Formula; Space group; Case; Method; Remark; Result
ZnGa2O4(111) (Fd-3m)/InGaP2(100) (P-4m2) [zincblende (110)] heterojunction; -; -; ML-r2SCAN+rVV10 with HSE06 band edges; -; valence band step from InGaP2 to ZnGa2O4 -2.39 eV
crystalline HfZrN2 on amorphous ZrO2 with 4.5 O/nm² between them; -; -; ML-DFT (r2SCAN); a learned potential made the glass; work of adhesion Wad for rigid separation 5.25 J m-2
Co5Ga4Nb; No. 123; (1 0 1) surface plane; ML-RPBE; -; H adsorption energy (RPBE) -0.59 eV
AsCa2Cd2NdO12Te2; No. 73; -; ML-hybrid DFT (HSE06); 4f levels left out; predicted Eg 4.12 eV
GeSiAs2; P63mc; interstitial Ge; ML-DD-RSH-CAM; further charges may be stable; (+1/0) CTL above the VBM 0.35 eV
β-(AlxGa1−x)2O3 (x = 0.75)/β-(AlxGa1−x)2O3 (x = 0.375) on a (001) β-Al0.25Ga1.75O3 substrate; -; -; an ML model of a dielectric-dependent hybrid + spin-orbit coupling; this method failed a lab check; valence band step from β-Al0.75Ga1.25O3 to β-Al1.5Ga0.5O3 -0.22 eV
Al2Au3In2NiPd; No. 146; (01-15) surface plane; ML-DFT (r2SCAN); -; surface formation energy 1.05 J m-2
InLaSe3; No. 62; -; ML-hybrid DFT (HSE06); -; high-frequency dielectric constant ε∞ 9.2
Al2Si2O7/GaAs; -; -; ML-r2SCAN with hybrid band edges, after melting in r2SCAN; this method failed a lab check; ΔEc (Al2Si2O7 minus GaAs) 3.30 eV
NiPtZn6; No. 69; (1 1 1) surface plane; ML-RPBE; -; N adsorption energy (RPBE) 1.02 eV
ordered MnSe0.2S0.8; No. 119; Se-on-Mn antisite defect (Se(Mn)); ML-DD-RSH-CAM; further charges may be stable; (0/−1) CTL above the VBM 2.41 eV
Fe(110)/CuAl2-type Ta2B(101) interface; -; -; ML-r2SCAN+rVV10; this method failed a lab check; interfacial work of separation 4.61 J m-2
Bi2MgSe4; No. 74; Zr incorporated on the Se sublattice (Zr(Se)); ML-DD-RSH-CAM; further charges may be stable; (0/−1) CTL above the VBM 1.01 eV
AlGd3MgS7; No. 173; Mg-on-S antisite defect (Mg(S)), in the growth regime where the defect forms most readily; ML-r2SCAN with HSE06 band edges; further charges may be stable; midgap formation energy 1.95 eV
C2GeTlZr4; No. 187; -; ML-DFT (r2SCAN); -; rigidity modulus 87 GPa
a-Si8As23Se40S29; -; -; an ML model of a learned potential; -; mass per unit volume 3.34 g/cm³
InAs/InAs1−xPx (x = 0.375) on a (110) InP substrate; -; -; ML-HSE06 + spin-orbit coupling; this method failed a lab check; valence band step from InAs0.625P0.375 to InAs 0.21 eV
a-Al10Se90; -; -; ML-r2SCAN with HSE06's shift; "a learned potential made the glass; this method failed a lab check"; predicted optical band gap Eg from the Tauc plot 1.41 eV
AuGe4Rh2; No. 166; -; ML-DFT (r2SCAN); -; plasma frequency 5.69 eV
Bi2O6Ra3; No. 2; -; ML-DFT (r2SCAN); -; static dielectric constant 17.9
ML SnS2/Ga(010); -; -; ML-r2SCAN+rVV10; -; work of adhesion W_adh for rigid separation 5.67 J m-2
Li6TlSr8Br24; C2; -; ML-HSEsol; -; predicted Eg 1.33 eV
crystalline IrRu in contact with HfSiO4, with 4.5 O/nm² at the interface; -; -; ML-DFT (r2SCAN); "a learned potential made the glass; this method failed a lab check"; Φm,eff 5.72 eV
CsGeNO; No. 29; -; ML-DFT (r2SCAN); -; effective mass (holes) 4.1 m_e